Machine-learning estimates, not calculations

With ML-HSE06, we obtain for the F_{O}–Se_{O} pair in rutile SnO2 a complex binding energy for F_{O}• + Se_{O}× → (F_{O}-Se_{O})• (positive = bound) of 0.24 eV.

With ML-HSE06, we obtain for F on Si's site next to Ge on Si's site in diamond cubic Si in Fd-3m (remark: shallow levels aren't counted) an E(+2/+3) - E_VBM of 0.05 eV.

With ML-estimated HSE06, we obtain for the Au_{C}–H_{C} pair in cubic diamond (C) a complex binding energy for neutral defects (positive = bound) of 6.24 eV.

Calculations on Sb on B's site next to interstitial vanadium (V, which isn't a vacancy) in cubic BAs in F-43m with ML-estimated HSE06 yield a complex binding energy for neutral defects (positive = bound) of 0.7 eV.

Calculations on the Li_{i}–Mn_{i} pair in wurtzite ZnO with ML-predicted HSE06 yield a complex binding energy for Li_{i}• + Mn_{i}× → (Li_{i}-Mn_{i})• (positive = bound) of 0.21 eV.

Calculations on interstitial vanadium diffusion in β-Si3N4 in P63/m (net charge 0) with surrogate HSE06 yield a migration barrier of 0.76 eV.

With surrogate HSE06, we obtain for the In_{Sn}–Sb_{Sn} pair in romarchite (SnO) a complex binding energy for In_{Sn}′ + Sb_{Sn}• → (In_{Sn}-Sb_{Sn})× (positive = bound) of 0.24 eV.

With surrogate HSE06, we obtain for the Cl_{i}–Cu_{i} pair in cubic GaSb a complex binding energy for Fermi energy at mid-gap (positive = bound) of 0.48 eV.